At the ML-r2SCAN, without spin-orbit coupling, over all directions level, SrSb2O6 (strontium metaantimonate) (P-31m) shows a mean electron effective mass of 0.42 electron masses.